Properties predicted by machine learning for materials that may not exist:

ML-r²SCAN run on Na2CaSi3B3 (11-22) surface (No. 193) finished: surface energy per unit area = 0.79 J/m2
ML-r²SCAN run on Ti3BeB5 (21-31) surface (No. 189) finished: surface energy per unit area = 3.48 J/m2
ML-r²SCAN run on NaTa4O8 (100) surface (No. 8) finished: surface energy per unit area = 1.07 J/m2
ML-r²SCAN run on Ga4Si9As2 (100) surface (No. 88) finished: surface energy per unit area = 1.15 J/m2
ML-r²SCAN run on Au7P10I (P-62m), (10-10) surface finished: surface energy per unit area = 0.70 J/m2
ML-r²SCAN run on Sc3Co3Ge2As (0001) surface (No. 189) finished: surface energy per unit area = 1.89 J/m2
ML-r2SCAN+rVV10 run on C4H16Cl4N2O2Pb (010) surface (No. 14) finished: surface energy per unit area = 0.23 J/m2
ML-r²SCAN run on Zr4InN (C2/m), (001) surface finished: surface energy per unit area = 1.60 J/m2
ML-r2SCAN+rVV10 run on Cu2ZrTeSe2 (11-1) surface (No. 12) finished: surface energy per unit area = 0.38 J/m2
ML-r²SCAN run on AgAlO2 (100) surface (No. 26) finished: surface energy per unit area = 1.15 J/m2
ML-r²SCAN run on Tl5Co (001) surface (No. 12) finished: surface energy per unit area = 0.27 J/m2
ML-r²SCAN run on LuSnPtSi2 (100) surface (No. 129) finished: surface energy per unit area = 0.91 J/m2
ML-r²SCAN run on Ag2NbO3 (10-12) surface (No. 157) finished: surface energy per unit area = 0.65 J/m2
ML-PBEsol run on Sr4As3 (100) surface (No. 220) finished: surface energy per unit area = 0.62 J/m2
ML-r²SCAN run on BaB2S4 (P21/c), (120) surface finished: surface energy per unit area = 0.31 J/m2
ML-r²SCAN run on BaLa2Mn6Si6 (110) surface (No. 139) finished: surface energy per unit area = 1.27 J/m2